Y4Cu9Au27 in Pc by ML-r²SCAN -> elastic shear modulus 27.5 GPa
K18Cd11Sn9AsHS39 in P1 by ML-r²SCAN -> elastic shear modulus 10.0 GPa
LaV2Si2 in I4/mmm by ML-r²SCAN -> elastic shear modulus 60 GPa
Tl4Po3Te4P4Se in No. 12 by ML-r²SCAN+rVV10 -> elastic shear modulus 15.4 GPa
HfSn2S4 in Pnma by ML-r²SCAN -> elastic shear modulus 19.0 GPa
Y2ScIn9 in P4/mmm by ML-r²SCAN -> elastic shear modulus 26.2 GPa
barium digermanate in No. 64 by ML-PBEsol -> elastic shear modulus 58 GPa
PtCrSbO6 in No. 4 by ML-r²SCAN+U -> elastic shear modulus 106 GPa
UPt3Ge4 in No. 229 by ML-r²SCAN -> elastic shear modulus 39.8 GPa
V6GaSbAu in No. 107 by ML-r²SCAN -> elastic shear modulus 64 GPa
La6OsPtO14 in No. 63 by ML-r²SCAN -> elastic shear modulus 51 GPa
Ac24Pa3TaO32 in Fm-3m by ML-r²SCAN -> elastic shear modulus 47.8 GPa